BiSc3O6 in R-3, No. 148, (21-34)-oriented surface, from the bulk band edges by ML-HSE06 => ionization potential (IP) 5.12 eV
C14H20Cl4N2O4U in P-1 by ML-r2SCAN+rVV10 => effective mass (holes) 12.2 m_e